Estimates for ideal, clean interfaces

Compound & Method & Remark & Result \\
\hline
CuAu$_3$(100) (Pm$\bar{3}$m) on NdHg(100) (Pm$\bar{3}$m) & surrogate r2SCAN+rVV10 & - & interface separation energy 3.08 J m⁻² \\
dizirconium silicide (101) (I4/mcm) on neodymium phosphate (010) (P2$_1$/c) & surrogate r2SCAN+rVV10 & this method failed a lab check: work of separation & interface separation energy 1.38 J m⁻² \\
niobium(110) (Im$\bar{3}$m) on Sr$_4$P$_2$O(110) (I4/mmm) & surrogate r2SCAN+rVV10 & this method failed a lab check: work of separation & interface separation energy 1.12 J m⁻² \\
aluminum phosphate (10$\bar{1}$2) (berlinite structure) covered by AgMg(110) & surrogate r2SCAN+rVV10 & this method failed a lab check: a work of adhesion's change between two substrates & work of interfacial separation per unit area 0.78 J m⁻² \\
Zr$_3$Te(100) (I$\bar{4}$) on tantalum hemicarbide (0001) (P$\bar{3}$m1) & surrogate r2SCAN+rVV10 & - & interface separation energy 3.33 J m⁻² \\
Y(0001) on Li3PO4(110) (lithiophosphate structure) & surrogate r2SCAN+rVV10 & this method failed a lab check: a work of adhesion's change between two substrates & work of interfacial separation per unit area 0.79 J m⁻² \\
Pm-3m NdZn(110) on Immm Na2PtO2(010) & surrogate r2SCAN+rVV10 & this method failed a lab check: work of separation & interface separation energy 1.49 J m⁻² \\
niobium triselenide (001) (P2$_1$/m) on aluminum arsenide (110) (F$\bar{4}$3m) & surrogate r2SCAN+rVV10 & this method failed a lab check: work of separation & interface separation energy 0.51 J m⁻² \\
thorium mononitride (111) (Fm$\bar{3}$m) on hafnium diboride (10$\bar{1}$1) (P6/mmm) & surrogate r2SCAN+rVV10 & - & interface separation energy 3.15 J m⁻² \\
BST50(100) (I4mm) [perovskite (110)] on VFeSb(110) (F$\bar{4}$3m) & surrogate r2SCAN+rVV10 & - & interface separation energy 1.9 J m⁻² \\
gold(111) (Fm$\bar{3}$m) on Mo$_3$Te$_4$(01$\bar{1}$2) (R$\bar{3}$) & surrogate r2SCAN+rVV10 & - & interface separation energy 0.89 J m⁻² \\
Pm-3m TiRu(111) on Pmn21 Ag3AsS4(010) & surrogate r2SCAN+rVV10 & this method failed a lab check: work of separation & interface separation energy 2.97 J m⁻² \\
gold(110) (Fm$\bar{3}$m) on KYS$_2$(0001) (R$\bar{3}$m) & surrogate r2SCAN+rVV10 & this method failed a lab check: work of separation & interface separation energy 0.43 J m⁻² \\
carbon(100) (Fd$\bar{3}$m) on neodymium disulfide (010) (P2$_1$/c) & surrogate r2SCAN+rVV10 & - & interface separation energy 1.9 J m⁻² \\
Be(0001) on NiGe(210) (MnP structure) & surrogate r2SCAN+rVV10 & this method has passed no lab check, and failed one on pairs that react & work of interfacial separation per unit area 2.66 J m⁻² \\
germanium telluride (110) (Fm$\bar{3}$m) on KNdS$_2$(10$\bar{1}$4) (R$\bar{3}$m) & surrogate r2SCAN+rVV10 & - & interface separation energy 0.45 J m⁻² \\
yttrium fluoride (010) (Pnma) on AgScO$_2$(01$\bar{1}$2) (R$\bar{3}$m) & surrogate r2SCAN+rVV10 & - & interface separation energy 0.92 J m⁻² \\
Rh(001) on Li-ended LiAlO2(101) (γ-LiAlO2 structure) & surrogate r2SCAN+rVV10 & this method failed a lab check: a work of adhesion's change between two substrates & work of interfacial separation per unit area 0.98 J m⁻² \\
LuIr$_2$(110) (Fd$\bar{3}$m) on indium niobate (010) (P2/c) & surrogate r2SCAN+rVV10 & this method failed a lab check: work of separation & interface separation energy 2.08 J m⁻² \\
holmium(10$\bar{1}$0) (P6$_3$/mmc) on Ba$_3$In$_2$O$_6$(001) (I4/mmm) & surrogate r2SCAN+rVV10 & this method failed a lab check: work of separation & interface separation energy 2.19 J m⁻² \\
zirconium triselenide (001) (P2$_1$/m) on cesium zirconium chloride (110) (Fm$\bar{3}$m) & surrogate r2SCAN+rVV10 & - & interface separation energy 0.19 J m⁻² \\
Hf$_3$AlN(010) (Cmcm) on Ga$_2$AsP(112) (P$\bar{4}$m2) [zincblende (110)] & surrogate r2SCAN+rVV10 & this method failed a lab check: work of separation & interface separation energy 3.05 J m⁻² \\
zirconium digermanide (010) (Cmcm) on ZrCoBi(100) (F$\bar{4}$3m) & surrogate r2SCAN+rVV10 & this method failed a lab check: work of separation & interface separation energy 2.91 J m⁻² \\
tantalum digermanide (0001) (P6$_2$22) on NbIr(101) (P4/mmm) & surrogate r2SCAN+rVV10 & - & interface separation energy 4.23 J m⁻² \\